# Properties predicted by machine learning

Sr2Pd4ZnSb3 (space group P-4m2, no. 115) was studied in ML-r2SCAN, where its shear modulus equals 22.2 GPa.

Within ML-r2SCAN+U, KGdW2O8 (space group C2/c) is found to have a shear modulus of 46.5 GPa.